# Values estimated by a neural network for materials that may not exist

ML-r2SCAN run on monoclinic W₆As₂Se (No. 12) finished: plasma frequency = 3.01 eV
ML-r2SCAN run on tetragonal Er₂Al₅SiB₂ (No. 127) finished: plasma frequency = 3.77 eV
ML-r2SCAN run on tetragonal Nb₅AlPd₂ (No. 140) finished: plasma frequency = 2.84 eV
ML-r2SCAN run on U2Mo3Si4 (P21/c) finished: plasma frequency = 1.84 eV